Estimates, from a fitted model

Table. ML-estimated forbidden gap [eV].
Bi3BPt2O10: 1.8
Fe6SiTe3Se5: 0.8
Cd0.35Ba0.65Se: 2.6
KGeP: 1.3
GaAs0.93Bi0.07: 1.0
AgSbS2O8: 3.8
CsZnCd4CoSe7: 1.8
Ba2PtS4 [Pna21]: 1.5
Ba2CoB1.6Dy0.4O6: 3.2
Ba1.6582Nd0.1058H2.529I: 2.9
InNaRb2Cl6: 4.6
Ba3As2Ge4S3O11: 3.8
BaFe1.79Se2.94Te0.06: 0.24
InO6AsCa2 [P21/c]: 4.2
Mo2VO3(PO4): 1.1
Cs2WI0.02Cl5.98 [Fm-3m]: 1.8
Ba3Lu1.4Sm0.6O5H2: 3.5
Ag2MnGeS4: 2.3
Cs2TeCl3Br3: 2.4
Co3Sb2S7: 0.72
Na5CsS3: 3.0
Tm2Hf2S0.4O6.6: 4.3
In2Mn3P4: 0.73
Sc0.8Y0.2AgP2Se6: 1.6